| Formula | Space group | System | Method | E$_{vac}$ − E$_{VBM}$ [eV] |
|---|---|---|---|---|
| (1 1 0) Y$_{4}$C$_{3}$ surface | #220 | from the bulk band edges | ML-HSE06 hybrid DFT | 3.31 |
| KCO2 | Imm2 | (100) surface, from the bulk band edges | ML-r2SCAN+rVV10 | 5.35 |